Crystal  Space group  System  Functional  Remark  Result
AsGeTe3  P-31m  (2-1-12) surface, from the bulk band edges  ML-r2SCAN+rVV10  -  E_vac − E_VBM 4.9 eV
Li₃RbK₂O₃  P1̄  -  ML-r2SCAN  without LO-TO splitting  top zone-centre optical mode 622 cm⁻¹
Sb(0001) in contact with CaF₂(110)  -  -  ML-r2SCAN+rVV10  this method failed a lab check  separation work 0.2 J/m2
Pt₃ScSi  Pm3̄m  -  ML-r2SCAN  -  ρ(300 K) 59 μΩ-cm
SnCaBa  Pnma  Caᵢ defect  ML-r2SCAN with HSE06 band edges  further charges may be stable  (+/0) defect level above the top of the valence band 0.5 eV
AgMo₃O₁₆P₃  C2/m  -  ML-HSE06  -  high-frequency dielectric constant 3.5
amorphous Si₀.₅K₀.₃₄P₀.₁₂Ti₀.₀₄O₁.₅₅  -  -  ML-r2SCAN+rVV10  a learned potential made the glass  mass density 2.3 g/cm3
ScZn2Pd2Au6  Cmmm  -  ML-r2SCAN  -  estimated electronic band gap 0.0 eV